Predictions of a model fitted to DFT for real and hypothetical materials (not first-principles results).

[ML-r2SCAN meta-GGA] monoclinic Ac4TbScO9 (#12): static dielectric constant ε0 = 28